Estimates for ideal, clean interfaces

Compound	Functional	Separation work [J m-2]
trigonal Co2AlSi2(11-20) on hexagonal Sc5Si3(10-10)	ML-r2SCAN+rVV10	3.41